Surrogate-model predictions

{"compound": "gallium mononitride", "system": "complex formed by substitutional S on the N site and a Fe interstitial defect (S_N–Fe_i)", "method": "ML-predicted HSE06", "E_bind for (S_N–Fe_i)^• formed from S_N^• + Fe_i^× (energy released on pairing) [eV]": 0.03}